Surrogate-model predictions

Se on O's site next to interstitial F in α-Al2O3 (R-3c) was studied in ML-predicted HSE06, where its complex binding energy (Se<sub>O</sub>[2+] + F<sub>i</sub>[+] ⇌ (Se<sub>O</sub>–F<sub>i</sub>)[3+], positive if bound) equals 1.72 eV.